At the ML-r2SCAN+rVV10 shifted to the HSE06 gap level, LaHBr2 [R3m, no. 160] shows a refractive index at 589 nm (across c) of 2.1.
At the ML-r2SCAN shifted to the HSE06 gap level, Ir3VBa4O12 [R-3m, no. 166] shows a refractive index at 589 nm (across c) of 2.2.
At the ML-r2SCAN shifted to the HSE06 gap level, PdCs3F5 [P4/mbm, no. 127] shows a refractive index at 589 nm (across c) of 1.6.
At the ML-r2SCAN shifted to the HSE06 gap level, FrTl2GaF6 [R-3m] shows a refractive index at 589 nm (across c) of 1.7.
At the ML-r2SCAN+U shifted to the HSE06 gap level, Ra2VO(P2O7) [P4bm] shows a refractive index at 589 nm (across c) of 1.7.
At the ML-r2SCAN shifted to the HSE06 gap level, MgLi2Cl4 [I-42d, no. 122] shows a refractive index at 589 nm (across c) of 1.6.
At the ML-r2SCAN shifted to the HSE06 gap level, RhCa2H5 [I4mm, no. 107] shows a refractive index at 589 nm (across c) of 2.3.
At the ML-r2SCAN+rVV10 shifted to the HSE06 gap level, CsTl2LaCl6 [R3] shows a refractive index at 589 nm (across c) of 1.8.
According to ML-r2SCAN shifted to the HSE06 gap, V2CaMg2O8 [R-3m, no. 166] has a refractive index at 589 nm (across c) of 2.0.
According to ML-r2SCAN shifted to the HSE06 gap, Sr2BN2Br [R-3m, no. 166] has a refractive index at 589 nm (across c) of 1.8.
At the ML-r2SCAN shifted to the HSE06 gap level, ZnSi2TeO8 [P312, no. 149] shows a refractive index at 589 nm (across c) of 1.7.
At the ML-r2SCAN+rVV10 shifted to the HSE06 gap level, Ra2SeS [R-3m, no. 166] shows a refractive index at 589 nm (across c) of 2.2.
At the ML-r2SCAN shifted to the HSE06 gap level, Li4OI2 [I4/mmm, no. 139] shows a refractive index at 589 nm (across c) of 2.0.
At the ML-r2SCAN+rVV10 shifted to the HSE06 gap level, C28H32ClCuN8O4 [I-4, no. 82] shows a refractive index at 589 nm (across c) of 1.8.
At the ML-r2SCAN+rVV10 shifted to the HSE06 gap level, LaHCl2 [R3m, no. 160] shows a refractive index at 589 nm (across c) of 2.0.
According to ML-r2SCAN shifted to the HSE06 gap, SrCoOPo [P63mc] has a refractive index at 589 nm (across c) of 3.2.
At the ML-r2SCAN shifted to the HSE06 gap level, Be2YCsF8 [R32, no. 155] shows a refractive index at 589 nm (across c) of 1.4.
At the ML-r2SCAN+U shifted to the HSE06 gap level, barium hexafluoronickelate(IV) [R-3, no. 148] shows a refractive index at 589 nm (across c) of 1.8.
According to ML-r2SCAN+rVV10 shifted to the HSE06 gap, Al2Mg2SeTe4 [P-3m1, no. 164] has a refractive index at 589 nm (across c) of 2.8.
At the ML-r2SCAN shifted to the HSE06 gap level, Sc4Mg3O9 [R3, no. 146] shows a refractive index at 589 nm (across c) of 1.9.
At the ML-r2SCAN shifted to the HSE06 gap level, Ba2IrH5 [I4mm] shows a refractive index at 589 nm (across c) of 1.9.
According to ML-r2SCAN shifted to the HSE06 gap, V3AgO8 [P-3m1, no. 164] has a refractive index at 589 nm (across c) of 2.9.
According to ML-r2SCAN+U shifted to the HSE06 gap, RhCo3Ca2O8 [R-3m, no. 166] has a refractive index at 589 nm (across c) of 2.4.
According to ML-r2SCAN+rVV10 shifted to the HSE06 gap, PuCsCl6 [P-31c, no. 163] has a refractive index at 589 nm (across c) of 2.0.